# Properties predicted by machine learning for real and hypothetical materials (not first-principles results)

[ML-DFT-r2SCAN] melt-quenched amorphous P29W71 (remark: a learned potential made the glass): formation energy = 0.09 eV/atom